# Neural-network predictions (not calculations)

ML-r²SCAN run on Sb3O4F(110) slab (Pmc2_1) finished: estimated surface gap = 3.01 eV
ML-r²SCAN+rVV10 run on MnNiBi5O10(010) slab (Fmm2) finished: estimated surface gap = 0.94 eV
ML-r²SCAN run on Ba2YAsO6(100) slab (Fm-3m) finished: estimated surface gap = 3.16 eV
ML-r²SCAN+U+rVV10 run on cadmium bromide (CdBr2) (P-3m1), (01-11) face finished: estimated surface gap = 3.27 eV